Estimated by a model fitted to DFT

Within ML-DFT-HSE06, a silver dopant on a lanthanum site next to a lithium dopant on an aluminum site (Ag_{La}–Li_{Al}) in rhombohedral lanthanum aluminate is found to have a pairing energy ((Ag_{La}–Li_{Al})′′ formed from Ag_{La}′ + Li_{Al}′, energy cost of separating the pair) of 0.74 eV. Chlorine in an interstitial position next to potassium in an interstitial position (Clᵢ–Kᵢ) in tungstenite (tungsten disulfide) in P6₃/mmc was studied in ML-DFT-HSE06 (remark: shallow levels aren't counted), where its (0/+1) charge transition level above the VBM equals 0.72 eV. C on B's site next to Cd on B's site in h-BN in P63/mmc was studied in surrogate DFT-HSE06 (remark: shallow levels aren't counted), where its (-2/-1) charge transition level above the VBM equals 5.5 eV. An iron dopant on an yttrium site next to a missing oxygen atom (Fe_{Y}–v_{O}) in cubic yttrium oxide in Ia3̄ was studied in surrogate DFT-HSE06 (remark: shallow levels aren't counted), where its (-1/0) charge transition level above the VBM equals 4.48 eV. A carbon dopant on a tellurium site next to copper in an interstitial position (C_{Te}–Cuᵢ) in sphalerite zinc telluride was studied in ML-predicted DFT-HSE06, where its pairing energy (neutral defects, energy cost of separating the pair) equals 2.65 eV. An indium dopant on a hafnium site next to nickel in an interstitial position (In_{Hf}–Niᵢ) in monoclinic hafnium oxide in P2₁/c was studied in surrogate DFT-HSE06, where its pairing energy ((In_{Hf}–Niᵢ)× formed from In_{Hf}′ + Niᵢ•, energy cost of separating the pair) equals 0.56 eV. A nickel dopant on a zirconium site next to interstitial oxygen (Ni_{Zr}–Oᵢ) in monoclinic zirconia was studied in ML-estimated DFT-HSE06 (remark: shallow levels aren't counted), where its (-1/0) charge transition level above the VBM equals 1.7 eV. Within ML-estimated DFT-HSE06, a molybdenum dopant on an indium site next to a molybdenum dopant on an indium site (Mo_{In}–Mo_{In}) in bixbyite indium oxide in Ia3̄ is found to have a pairing energy ((Mo_{In}–Mo_{In})••• formed from Mo_{In}• + Mo_{In}••, energy cost of separating the pair) of -0.38 eV. Within surrogate DFT-HSE06, a strontium dopant on an aluminum site next to cobalt in an interstitial position (Sr_{Al}–Coᵢ) in alpha-alumina is found to have a pairing energy ((Sr_{Al}–Coᵢ)× formed from Sr_{Al}′ + Coᵢ•, energy cost of separating the pair) of 0.68 eV. Within ML-DFT-HSE06, Hf on Si's site next to Se on O's site in α-quartz SiO2 in P3221 is found to have a pairing energy ((Hf_{Si}–Se_{O})′′ formed from Hf_{Si}′ + Se_{O}× + e⁻, energy cost of separating the pair) of 1.17 eV. A phosphorus dopant on an oxygen site next to a phosphorus dopant on a scandium site (P_{O}–P_{Sc}) in bixbyite scandium oxide was studied in ML-estimated DFT-HSE06, where its pairing energy ((P_{O}–P_{Sc})′ formed from P_{O}′ + P_{Sc}×, energy cost of separating the pair) equals 1.93 eV. Within ML-DFT-r2SCAN, Si migration by the vacancy mechanism in GaSb in F-43m (zinc-blende, on Ga's site, paired with a vacancy of Ga, charge -2) is found to have a migration barrier of 1.85 eV.